All results below come from a machine-learned surrogate that estimates what the named method would give; none is a calculation or measurement. Some random noise has been added.

The defect-pair binding energy (all species neutral, positive for attraction) that surrogate HSE06 assigns to interstitial Zr and a single B interstitial in adjacent positions in the α-Al2O3 lattice is about 2.41 eV.
Evaluating the association energy (energy released on pairing, with all species neutral) for an extra H atom between lattice sites and the Be-on-Cd substitution side by side in zinc-blende CdTe with surrogate HSE06 gives about 0.71 eV.
With exchange and correlation described by surrogate r2SCAN+rVV10, the impurity-modified work of separation for the Zn(0001)/V-ended V3Si(111) (A15 structure) boundary decorated with 6.6 atoms of Ti per square nanometre (remark: this method has passed no lab check, and failed one on pairs that react) is 3.3 J/m2.
[surrogate r2SCAN] The bulk-to-interface segregation energy for one Na atom in an interstitial position at the buried interface of RhO2 (relaxed from COD 1538934)-covered SiGe(001) (remark: an idealized interface) is -3.8 eV.
With the surrogate r2SCAN+rVV10 functional, the relaxed separation work (lower of the values for leaving the impurity on the film or on the substrate) for a film of Pd(111) on RuO2(100) (rutile structure) with 4.3e14 Cl atoms per square centimetre at the interface (remark: this method has passed no lab check, and failed one on pairs that react) works out to 0.8 J/m2.
As for substitutional Be on the Ge site at the Ge(110) face beneath a layer of CaSi (remark: an idealized interface), the bulk-to-interface segregation energy with surrogate r2SCAN comes out at -0.45 eV.
